## tetragonal Bi16O25 [I-42m]
ML-DFT (r2SCAN) results
predicted energy gap: 0.1 eV

## orthorhombic Li3SrGaSe4 [Pnma], temperature: 300
ML-DFT (r2SCAN) results
isotopically pure average lattice thermal conductivity at 300 K (r2SCAN, BTE): 1.3 W m⁻¹ K⁻¹

## orthorhombic BaAuSF [Cmme], substitutional O impurity at the F site, in the growth that favours it most
ML-r²SCAN with HSE06 band edges results
remark: further charges may be stable
E_form (EF at midgap): 0.3 eV

## Y3Ru2Pd [P4/mmm]
ML-DFT (r2SCAN) results
shear modulus: 47 GPa

## (0001) trigonal Ti2C surface [P-3m1]
ML-RPBE results
ΔE_C (RPBE): 1.2 eV

## monoclinic LaInSn9O15 [Pm]
ML-hybrid DFT (HSE06) results
predicted energy gap: 2.1 eV

## ScNiSi contact on Ga2AsP(001)
ML-r²SCAN with HSE06 band edges results
remark: this method failed a lab check
φBn: 0.9 eV

## orthorhombic LiY2Mg2AlB12 [Pmc2_1]
ML-DFT (r2SCAN) results
remark: without LO-TO splitting
top zone-centre optical mode: 938 1/cm